# Predictions of a model fitted to DFT for known or invented materials

Pd₃Sr/a-Al₂O₃ stack by ML-r2SCAN (remark: a learned potential made the glass) -> work per unit area to separate the interface without relaxation 1.60 J/m2
crystalline TiZrC₂/a-HfO₂ stack by ML-r2SCAN (remark: a learned potential made the glass) -> work per unit area to separate the interface without relaxation 1.78 J/m2
crystalline Cr₃Hf/a-HfSiO₄ stack by ML-r2SCAN (remark: a learned potential made the glass) -> work per unit area to separate the interface without relaxation 2.85 J/m2
In₃Cu/a-Al₂O₃ stack by ML-r2SCAN (remark: a learned potential made the glass) -> work per unit area to separate the interface without relaxation 0.40 J/m2
GaV on amorphous HfO2 by ML-r2SCAN (remark: a learned potential made the glass) -> work per unit area to separate the interface without relaxation 1.03 J/m2
Sn₃V/a-HfO₂ stack by ML-r2SCAN (remark: a learned potential made the glass) -> work per unit area to separate the interface without relaxation 0.62 J/m2
crystalline IrZn on amorphous HfO2 by ML-r2SCAN (remark: a learned potential made the glass) -> work per unit area to separate the interface without relaxation 1.51 J/m2
GaY on amorphous SiO2 by ML-r2SCAN (remark: a learned potential made the glass) -> work per unit area to separate the interface without relaxation 2.21 J/m2
Bi₃Hf/a-ZrO₂ stack, with 2 O/nm² at the interface by ML-r2SCAN (remark: a learned potential made the glass) -> work per unit area to separate the interface without relaxation 2.30 J/m2
largely disordered CrZr/a-HfO₂ stack, with 4.5 O/nm² at the interface by ML-r2SCAN (remark: a learned potential made the glass) -> work per unit area to separate the interface without relaxation 3.63 J/m2
Fe₃Ru/a-ZrO₂ stack by ML-r2SCAN (remark: a learned potential made the glass) -> work per unit area to separate the interface without relaxation 2.19 J/m2
Os₃Hf/a-ZrO₂ stack, with 7 O/nm² at the interface by ML-r2SCAN (remark: a learned potential made the glass) -> work per unit area to separate the interface without relaxation 3.50 J/m2
crystalline CrZrN2 on amorphous HfSiO4 with 7 O/nm² between them by ML-r2SCAN (remark: a learned potential made the glass) -> work per unit area to separate the interface without relaxation 2.56 J/m2
crystalline Ta₃Ni/a-HfSiO₄ stack by ML-r2SCAN (remark: a learned potential made the glass) -> work per unit area to separate the interface without relaxation 2.53 J/m2
crystalline AuC/a-ZrO₂ stack by ML-r2SCAN (remark: a learned potential made the glass) -> work per unit area to separate the interface without relaxation 1.42 J/m2
BaCr/a-HfO₂ stack by ML-r2SCAN (remark: a learned potential made the glass) -> work per unit area to separate the interface without relaxation 2.43 J/m2